Calculated results with some random noise added

Q: What does approximate HSE06 give for a pair made of Sc substituting for Hf and a vacant O site in monoclinic HfO<sub>2</sub>?
A: The E<sub>b</sub> (energy released on pairing) for Sc<sub>Hf</sub><sup>0</sup> + Va<sub>O</sub><sup>+2</sup> ⇌ (Sc<sub>Hf</sub>-Va<sub>O</sub>)<sup>+2</sup> is 0.42 eV.

Task: estimate the approximate HSE06 result for a pair made of the H interstitial and the H interstitial in α-quartz SiO<sub>2</sub> (space group P3<sub>2</sub>21) (remark: the host may rearrange around H_i–H_i(-2)).
Answer: E(0/-2) - E<sub>VBM</sub> 7.42 eV

Q: What does approximate HSE06 give for a pair made of F substituting for C and the F interstitial in 4H-SiC?
A: The E<sub>b</sub> (energy released on pairing) for E<sub>F</sub> at the VBM is 3.27 eV.

Q: What does approximate HSE06 give for F on O's site next to F on O's site in θ-Al2O3 (space group C2/m)?
A: The E<sub>CBM</sub> - E(0/-1) is 0.73 eV.